{"compound": "Y5MgIn6", "space_group": "No. 71", "method": "ML-r2SCAN meta-GGA", "enthalpy of formation [eV/atom]": -0.56}
{"compound": "amorphous Si84Al10Sc6 oxynitride with 40% N", "method": "an ML model of a learned potential", "mass density [g/cm^3]": 2.72}
{"compound": "Mo (110) on SrMoO3 (110)", "method": "ML-r2SCAN+rVV10", "remark": "this method failed a lab check", "work of separation W_sep [J/m²]": 2.85}
{"compound": "RbInS", "space_group": "No. 157", "method": "ML-r2SCAN+rVV10", "shear modulus G [GPa]": 11.7}
{"compound": "CsIn4Bi3", "space_group": "No. 167", "method": "ML-r2SCAN+rVV10", "predicted bandgap [eV]": 0.00}
{"compound": "ordered SiSe1.5S0.5", "space_group": "No. 6", "method": "ML-r2SCAN+rVV10", "electron effective mass m* [m₀]": 0.52}
{"compound": "Ta5AlP2", "space_group": "No. 140", "method": "ML-r2SCAN meta-GGA", "enthalpy of formation [eV/atom]": -0.69}
{"compound": "non-crystalline As8S54Sb38", "method": "an ML model of a learned potential", "mass density [g/cm^3]": 4.06}